Predictions of a model fitted to DFT for materials that may not exist (not calculations):

According to ML-r2SCAN meta-GGA, non-crystalline Fe36Nb31N28Co5 (1.651 g/cm3) (remark: a learned potential made the glass) has a static dielectric constant of 15.8.
According to ML-r2SCAN meta-GGA, amorphous N76Ir24 oxide (remark: a learned potential made the glass) has a static dielectric constant of 9.6.
According to ML-r2SCAN meta-GGA, non-crystalline SiO2–MgO–P2O5–Al2O3 (55.1 mol% SiO2, 25.1 mol% MgO, 11.4 mol% P2O5, 8.4 mol% Al2O3) (remark: a learned potential made the glass) has a static dielectric constant of 5.25.
According to ML-r2SCAN meta-GGA, non-crystalline S53Sb38Ge9 (remark: a learned potential made the glass) has a static dielectric constant of 17.6.
According to ML-r2SCAN meta-GGA, non-crystalline Al0.58B0.27Si0.15O0.63N0.63 (remark: a learned potential made the glass) has a static dielectric constant of 8.1.
At the ML-r2SCAN meta-GGA level, non-crystalline Si0.81Al0.15B0.04O0.52N0.92 (remark: a learned potential made the glass) shows a static dielectric constant of 7.37.
At the ML-r2SCAN meta-GGA level, amorphous Hf56Zn33Co11 oxide (remark: a learned potential made the glass) shows a static dielectric constant of 17.8.
At the ML-r2SCAN meta-GGA level, non-crystalline Si0.8Y0.2O0.55N0.9 (remark: a learned potential made the glass) shows a static dielectric constant of 10.0.
According to ML-r2SCAN meta-GGA, non-crystalline La2O3-In2O3 (molar ratio 72:28) (remark: a learned potential made the glass) has a static dielectric constant of 23.3.
According to ML-r2SCAN meta-GGA, amorphous Cr84Y16 oxide (remark: a learned potential made the glass) has a static dielectric constant of 11.6.
According to ML-r2SCAN meta-GGA, non-crystalline Ta2O5–Bi2O3–TiO2 (57.9 mol% Ta2O5, 17.5 mol% Bi2O3, 24.6 mol% TiO2) (remark: a learned potential made the glass) has a static dielectric constant of 22.6.
According to ML-r2SCAN meta-GGA, non-crystalline Al2O3-TiO2-HfO2 (molar ratio 63.9:21.3:14.8) (remark: a learned potential made the glass) has a static dielectric constant of 11.4.